Properties predicted by machine learning for known or invented materials:

Task: estimate the ML-r2SCAN result for orthorhombic Os$_{2}$Ir$_{5}$Al$_{8}$ (Cmmm).
Answer: root-mean-square Fermi velocity 9 ×10⁵ m/s